{"formula": "orthorhombic SeZrSb", "sg": "Fmm2", "xc": "ML-r2SCAN", "ratio of absorption cross-section to particle volume for a small sphere suspended in water at wavelengths of 700 to 1350 nm [μm²/μm³]": 4.47}
{"formula": "Mg5Cu4Pd", "sg": "P4/mmm", "xc": "ML-r2SCAN", "ratio of absorption cross-section to particle volume for a small sphere suspended in water at wavelengths of 700 to 1350 nm [μm²/μm³]": 2.55}
{"formula": "tetragonal Hf-Pd-Ir compound HfPdIr2", "sg": "P4/mmm", "xc": "ML-r2SCAN", "ratio of absorption cross-section to particle volume for a small sphere suspended in water at wavelengths of 700 to 1350 nm [μm²/μm³]": 4.96}
{"formula": "orthorhombic Np-Ti-Ir-Ru compound Np12Ti4Ir3Ru9", "sg": "Cmcm", "xc": "ML-r2SCAN", "ratio of absorption cross-section to particle volume for a small sphere suspended in water at wavelengths of 700 to 1350 nm [μm²/μm³]": 3.51}
{"formula": "tetragonal Au2Al3MgThLa2", "sg": "I-4", "xc": "ML-r2SCAN", "ratio of absorption cross-section to particle volume for a small sphere suspended in water at wavelengths of 700 to 1350 nm [μm²/μm³]": 4.55}
{"formula": "orthorhombic Y2GeBi", "sg": "Cmcm", "xc": "ML-r2SCAN+rVV10", "ratio of absorption cross-section to particle volume for a small sphere suspended in water at wavelengths of 700 to 1350 nm [μm²/μm³]": 6.01}
{"formula": "tetragonal La-Cu-Sn compound La6Cu5Sn", "sg": "I-42m", "xc": "ML-r2SCAN", "ratio of absorption cross-section to particle volume for a small sphere suspended in water at wavelengths of 700 to 1350 nm [μm²/μm³]": 5.67}
{"formula": "hexagonal titanium ruthenium tin silicide TiRuSnSi", "sg": "P-6m2", "xc": "ML-r2SCAN", "ratio of absorption cross-section to particle volume for a small sphere suspended in water at wavelengths of 700 to 1350 nm [μm²/μm³]": 4.53}